Surrogate-model predictions

| Formula | Symmetry | System | Theory | Remark | -3/-4 level relative to the VBM [eV] |
|---|---|---|---|---|---|
| α-quartz SiO2 | P3221 | nearest-neighbour configuration of Mg on the Si sublattice and the Si_O substitutional defect | ML-estimated HSE06 | shallow levels aren't counted | 6.95 |